Rough figures, taken from calculations and perturbed at random

crystal & symmetry & system & functional & remark & result \\
\hline
w-aluminium nitride & - & Hf–Sc defect pair (Hf$_{\mathrm{Al}}$–Sc$_{\mathrm{Al}}$) & approximate HSE06 & - & binding energy for Fermi energy at the valence band edge (positive if bound) -0.05 eV \\
monoclinic HfO2 & P21/c & Mg on Hf's site next to interstitial H & approximate HSE06 & - & binding energy for Mg$_{\mathrm{Hf}}$ (q = -2) + H$_{\mathrm{i}}$ (q = +1) ⇌ (Mg$_{\mathrm{Hf}}$–H$_{\mathrm{i}}$) (q = -1) (positive if bound) 0.8 eV \\
4H-carborundum & - & Al–B defect pair (Al$_{\mathrm{Si}}$–B$_{\mathrm{C}}$) & approximate HSE06 & - & binding energy for neutral pair from neutral constituents (positive if bound) 0.49 eV \\
bixbyite indium sesquioxide & Ia$\bar{3}$, #206 & Ge–Mg defect pair (Ge$_{\mathrm{In}}$–Mg$_{\mathrm{In}}$) & approximate HSE06 & - & binding energy for Ge$_{\mathrm{In}}$ (q = +1) + Mg$_{\mathrm{In}}$ (q = -1) ⇌ (Ge$_{\mathrm{In}}$–Mg$_{\mathrm{In}}$) (q = 0) (positive if bound) 0.35 eV \\
low quartz (silicon(IV) oxide) & - & Hf–N defect pair (Hf$_{\mathrm{Si}}$–N$_{\mathrm{O}}$) & approximate HSE06 & - & binding energy for Hf$_{\mathrm{Si}}$ (q = 0) + N$_{\mathrm{O}}$ (q = 0) ⇌ (Hf$_{\mathrm{Si}}$–N$_{\mathrm{O}}$) (q = 0) (positive if bound) 0 eV \\
CuAu-I ordered InGaAs$_{2}$ & - & S–H defect pair (S$_{\mathrm{As}}$–H$_{\mathrm{i}}$), ordered alloy & approximate HSE06 & - & binding energy for S$_{\mathrm{As}}$ (q = +1) + H$_{\mathrm{i}}$ (q = +1) + 2 e⁻ ⇌ (S$_{\mathrm{As}}$–H$_{\mathrm{i}}$) (q = 0) (positive if bound) 0.38 eV \\
2H-tungsten(IV) sulfide & - & C–Re defect pair (C$_{\mathrm{S}}$–Re$_{\mathrm{W}}$) & approximate HSE06 & the donor level of Re_W is probably too deep & binding energy for C$_{\mathrm{S}}$ (q = -1) + Re$_{\mathrm{W}}$ (q = +1) ⇌ (C$_{\mathrm{S}}$–Re$_{\mathrm{W}}$) (q = 0) (positive if bound) 0.66 eV \\
β-Ga2O3 & C2/m & Fe on Ga's site next to interstitial Li & approximate HSE06 & - & binding energy for Fe$_{\mathrm{Ga}}$ (q = -1) + Li$_{\mathrm{i}}$ (q = +1) ⇌ (Fe$_{\mathrm{Ga}}$–Li$_{\mathrm{i}}$) (q = 0) (positive if bound) 0.47 eV \\